A fitted model's guesses for possibly hypothetical materials (not simulated directly):

formula & symmetry & system & functional & remark & result \\
\hline
Yb5Os4Ge10 & P4/mbm, no. 127 & - & ML-r2SCAN & - & formation enthalpy -0.53 eV per atom \\
Sr2Bi2O5 & P21/m, no. 11 & Li_Sr center & ML-HSE06 & further charges may be stable & (−1/0) charge transition level above the VBM 0.84 eV \\
Fm-3m CaS(100) on Pnnm RuSb2(010) & - & - & ML-r2SCAN+rVV10 with HSE06 band edges & - & VBM of CaS relative to RuSb2 -0.77 eV \\
magnesium aluminum oxide glass (Al/(Mg+Al) = 0.49) & - & - & ML-r2SCAN+rVV10 & a learned potential made the glass & elastic modulus (E) 133 GPa \\
NaNbO3 & I41, no. 80 & (120) surface plane, from the bulk band edges & ML-r2SCAN & - & ionization energy 7.32 eV \\
CaY2Pd8RhAu3 & C2/m, no. 12 & (10-1) surface plane & ML-r2SCAN & - & WF 4.04 eV \\
junction between GaAs1−xPx (x = 0.375) and AlxGa1−xAs (x = 0.1875) on InP(110) & - & - & ML-HSE06+SOC & this method failed a lab check & CBM of Al0.1875Ga0.8125As relative to GaAs0.625P0.375 0.03 eV \\
Ba4O3F2 & C2/m & - & ML-r2SCAN & - & optical permittivity ε_opt 3.17 \\
Ba2CaF8 & Immm & - & ML-HSE06 & - & optical permittivity ε_opt 2.77 \\
Ni3AgAl4 & R3 & - & ML-r2SCAN & - & Drude plasma frequency 4.11 eV \\
SrPtBa & P-62m, no. 189 & (11-21) surface plane & ML-r2SCAN & - & surface energy 0.49 J/m^2 \\
BaAuIn3 & I4mm, no. 107 & Au and In on each other's sites, charge: 0 & ML-r2SCAN & - & energy cost of swapping two nearby atoms 0.32 eV \\
C15H13ClBiO2PSe & P-1, no. 2 & - & ML-r2SCAN+rVV10 & - & formation enthalpy -0.16 eV per atom \\
Sr2TeSe & Pmmn & - & ML-r2SCAN+rVV10 & - & me* 0.39 m_0 \\
Nd2Co(SO4)2(SiO3)2 & P-1, no. 2 & - & ML-r2SCAN+U & without LO-TO splitting & highest optical phonon frequency at Γ 1272 1/cm \\
amorphous SiO2/HfO2 with a mixed-oxide dipole layer (50% B, 50% Ho) & - & - & ML-r2SCAN & a learned potential made the glass; this method failed a lab check; the HfO2 is largely crystalline & Vth shift -0.237 V \\